Rough figures, taken from calculations and perturbed at random.

For a cubic TmNiSb(110)/cubic AlP(110) stack, the work of separation per unit area expected from approximate r2SCAN+rVV10 is about 1.63 J/m2.
The approximate r2SCAN+rVV10 interface separation energy for W(110) on VC(110) (rock salt structure) is about 5.97 J/m2.
If approximate r2SCAN+rVV10 is used for Pnma Ni3B(010) on R-3m Sb2Te3(0001) (remark: this method failed a lab check: work of separation), the resulting work of separation per unit area is about 2.6 J/m2.
As for P21/c La2SiO5(010) on I41/a CaZnF4(101), the work of separation per unit area with approximate r2SCAN+rVV10 comes out at about 1.3 J/m2.
Approximate r2SCAN+rVV10 puts the work of separation per unit area for a hexagonal MgTe(10-10)/orthorhombic GeSe(100) stack at 0.07 J/m2.
Approximate r2SCAN+rVV10 puts the work of separation per unit area for a rhombohedral BaTiO3(11-20)/cubic MgAl2O4(110) stack at about 2.65 J/m2.
Q: What is the approximate r2SCAN+rVV10 work of separation per unit area for a hexagonal Nd(0001)/cubic NdZn(110) stack? A: 1.79 J/m2.
For an orthorhombic BaAg2(011)/hexagonal MnAs(10-10) stack, the approximate r2SCAN+rVV10 work of separation per unit area is about 0.9 J/m2.
The value we adopt for the approximate r2SCAN+rVV10 work of separation per unit area of a cubic LaMg(100)/orthorhombic SiS2(010) stack (remark: this method failed a lab check: work of separation) is about 3.48 J/m2.
Using approximate r2SCAN+rVV10, we find that the work of separation per unit area for a cubic PdGa(100)/tetragonal TaO2(100) stack is 1.02 J/m2.
For a tetragonal Ag2ZnSnS4(001)/cubic SiGe(110) stack, approximate r2SCAN+rVV10 gives the work of separation per unit area as about 0.81 J/m2.
The approximate r2SCAN+rVV10 prediction for the work of separation per unit area of a 6H SiC(0001)B/cubic GaN(111)A stack is about 6.1 J/m2.
The short answer is that the approximate r2SCAN+rVV10 work of separation per unit area for Cmc21 BaMgF4(010) on Fd-3m Ge(110) is 0.27 J/m2.
The work of separation per unit area for an orthorhombic Cu3Al(001)/cubic ThTe(110) stack, according to approximate r2SCAN+rVV10, is 2.09 J/m2.
